Approximate values: calculated results with some random noise added.

The approximate DFT-HSE06 number for the metastable transition level below conduction band (-1/-2) of a Si–O defect pair (Si<sub>C</sub>–O<sub>i</sub>) in 4H-silicon carbide (P6<sub>3</sub>mc) is 0.40 eV.
The approximate DFT-HSE06 value of the metastable transition level below conduction band (+6/+5) for C on O's site next to C on O's site in bixbyite In2O3 (Ia-3) (remark: C_O–C_O(+6) may not be converged; a level of C_O–C_O may be missing) is 2.31 eV.
Turning to a Mg–N defect pair (MgHf–NO) in hafnia (Pca2<sub>1</sub>), the approximate DFT-HSE06 metastable transition level below conduction band (+2/+1) amounts to about 3.9 eV.
Within the approximate DFT-HSE06 approximation, the metastable transition level below conduction band (+3/+2) for a C–Zn defect pair (CO–ZnGa) in β-gallium(III) oxide (C2/m) takes the value 1.1 eV.
For a C–Sr defect pair (CO–SrZr) in monoclinic zirconium dioxide, we find the approximate DFT-HSE06 metastable transition level below conduction band (+1/0) to be about 2.3 eV.
For a F–S defect pair (FO–SO) in β-gallium(III) oxide, approximate DFT-HSE06 gives the metastable transition level below conduction band (+3/+2) as about 2.81 eV.
Checked the approximate DFT-HSE06 metastable transition level below conduction band (+2/+1) for Sn on Ga's site next to a vacancy of Zn in InGaZnO4 (P2/m, an ordered alloy) (remark: the host may rearrange around Sn_Ga–v_Zn(+2); a lower state of Sn_Ga–v_Zn(+2) may be missing) and got 1.88 eV.
Note that the approximate DFT-HSE06 metastable transition level below conduction band (-3/-4) for a W–Y defect pair (WHf–YHf) in HZO (Pc, ordered alloy phase) (remark: some electrons of W_Hf–Y_Hf(-4) may be the host's own) is 0.11 eV.
Next is a Ga–vacancy defect pair (GaZn–VIn) in IGZO (P2/m, ordered alloy phase) (remark: Ga_Zn–v_In(0) can rearrange into a lower defect; Ga_Zn–v_In can rearrange into a lower defect), where approximate DFT-HSE06 puts the metastable transition level below conduction band (0/-1) at 2.79 eV.
Based on approximate DFT-HSE06, the metastable transition level below conduction band (0/-1) for a Cl–Mg defect pair (ClO–MgZr) in monoclinic zirconium dioxide is estimated at 4.39 eV.
According to approximate DFT-HSE06, the metastable transition level below conduction band (+2/+1) for C on O's site next to interstitial H in HfO2 (Pca21) equals about 3.6 eV.
Based on approximate DFT-HSE06, the metastable transition level below conduction band (-1/-2) for a Ta–vacancy defect pair (TaZr–VO) in monoclinic zirconium dioxide (P2<sub>1</sub>/c) is estimated at 0.4 eV.
We report the approximate DFT-HSE06 metastable transition level below conduction band (0/-1) for a Mg–C defect pair (Mg<sub>C</sub>–C<sub>i</sub>) in diamond (carbon) (remark: Mg_C–C_i(0) has rearranged away from the named sites) as 1.99 eV.
